Estimated by a model fitted to DFT

- P6/mmm ThIr5(10-10)/Pm-3m TiRe(100) junction: ML-predicted r2SCAN+rVV10 ideal work of separation (W_sep) 5.7 J/m²
- Pnma PdSi(011)/Pm-3m PaIr3(110) junction: ML-predicted r2SCAN+rVV10 ideal work of separation (W_sep) 4 J/m²